Formula; Functional; Unrelaxed work of adhesion [J m⁻²]
monolayer PtTe2 on PdBi2; ML-r²SCAN+rVV10; 0.46